ML-DFT (r2SCAN) predicts that HfHgB (P-3m1, #164) has an orientation-averaged linear expansion coefficient α(300 K) of 10.8 ×10⁻⁶ K⁻¹. ML-r²SCAN, quasi-harmonic to first order gives RhWCu6 (P-6m2) an average linear CTE at room temperature (r2SCAN) of 12.1 ×10⁻⁶ K⁻¹. ML-r²SCAN, quasi-harmonic to first order gives ScAlTiO<sub>5</sub> (Pnma, #62) an average linear CTE at room temperature (r2SCAN) of 5.4 ×10⁻⁶ K⁻¹. ML-DFT (r2SCAN) gives Ca<sub>7</sub>LaPd<sub>8</sub> (Cm, #8) an orientation-averaged linear expansion coefficient α(300 K) of 14.9 ×10⁻⁶ K⁻¹. ML-DFT (r2SCAN) predicts that MnAlGe (manganese aluminum germanide) (I4mm, #107) has an orientation-averaged linear expansion coefficient α(300 K) of 11.8 ×10⁻⁶ K⁻¹. ML-DFT (r2SCAN) predicts that ZrCuGe<sub>2</sub> (P4/nmm, #129) has an orientation-averaged linear expansion coefficient α(300 K) of 11.3 ×10⁻⁶ K⁻¹. ML-DFT (r2SCAN) gives Sn<sub>2</sub>Pt (I4/mmm, #139) an orientation-averaged linear expansion coefficient α(300 K) of 15.2 ×10⁻⁶ K⁻¹. ML-r²SCAN, quasi-harmonic to first order predicts that Pt<sub>2</sub>TiO<sub>6</sub> (Pmn2<sub>1</sub>, #31) has an average linear CTE at room temperature (r2SCAN) of 4.3 ×10⁻⁶ K⁻¹. ML-DFT (r2SCAN) gives Al<sub>8</sub>C<sub>3</sub>As<sub>4</sub> (R-3m, #166) an orientation-averaged linear expansion coefficient α(300 K) of 5.4 ×10⁻⁶ K⁻¹. ML-DFT (r2SCAN) predicts that Ti4Mn5CrCo2O16 (P42/mmc) has an orientation-averaged linear expansion coefficient α(300 K) of 5.9 ×10⁻⁶ K⁻¹. ML-r²SCAN, quasi-harmonic to first order predicts that ordered In<sub>0.5</sub>Al<sub>0.5</sub>ScO<sub>3</sub> (P1, #1) has an average linear CTE at room temperature (r2SCAN) of 6.5 ×10⁻⁶ K⁻¹. ML-r²SCAN, quasi-harmonic to first order gives EuPdAlSi<sub>2</sub> (Pmma, #51) an average linear CTE at room temperature (r2SCAN) of 11.8 ×10⁻⁶ K⁻¹. ML-r²SCAN, quasi-harmonic to first order gives CaPd2Ag (P63/mmc) an average linear CTE at room temperature (r2SCAN) of 16.1 ×10⁻⁶ K⁻¹. ML-r²SCAN, quasi-harmonic to first order predicts that Ti2SiC (P63/mmc) has an average linear CTE at room temperature (r2SCAN) of 7.1 ×10⁻⁶ K⁻¹. ML-DFT (r2SCAN) gives ZnCN2 (Pna21) an orientation-averaged linear expansion coefficient α(300 K) of 3.6 ×10⁻⁶ K⁻¹. ML-r²SCAN, quasi-harmonic to first order gives Ba<sub>4</sub>Tm<sub>6</sub>O<sub>13</sub> (Iba2, #45) an average linear CTE at room temperature (r2SCAN) of 8.6 ×10⁻⁶ K⁻¹. ML-DFT (r2SCAN) gives tetragonal IrI₃Cl₁₂O₄ (P4₂/mnm, no. 136) an orientation-averaged linear expansion coefficient α(300 K) of 29.4 ×10⁻⁶ K⁻¹. ML-DFT (r2SCAN) predicts that Zr5ZnSb3 (P63/mcm) has an orientation-averaged linear expansion coefficient α(300 K) of 9.4 ×10⁻⁶ K⁻¹. ML-DFT (r2SCAN) predicts that La<sub>5</sub>Si<sub>3</sub> (Cm, #8) has an orientation-averaged linear expansion coefficient α(300 K) of 10.3 ×10⁻⁶ K⁻¹. ML-DFT (r2SCAN) predicts that Ti4V2O (Fd-3m) has an orientation-averaged linear expansion coefficient α(300 K) of 7.6 ×10⁻⁶ K⁻¹. ML-r²SCAN, quasi-harmonic to first order predicts that Sr<sub>2</sub>Hf<sub>3</sub>MnO<sub>10</sub> (C2, #5) has an average linear CTE at room temperature (r2SCAN) of 6.4 ×10⁻⁶ K⁻¹. ML-DFT (r2SCAN) predicts that CaBi<sub>2</sub>O<sub>6</sub> (P-31m, #162) has an orientation-averaged linear expansion coefficient α(300 K) of 7.7 ×10⁻⁶ K⁻¹. ML-r²SCAN, quasi-harmonic to first order predicts that Co<sub>2</sub>Si<sub>3</sub> (P-4c2, #116) has an average linear CTE at room temperature (r2SCAN) of 8.7 ×10⁻⁶ K⁻¹. ML-r²SCAN, quasi-harmonic to first order gives Sc<sub>3</sub>Au<sub>3</sub>Bi<sub>4</sub> (I-43d, #220) an average linear CTE at room temperature (r2SCAN) of 16.1 ×10⁻⁶ K⁻¹.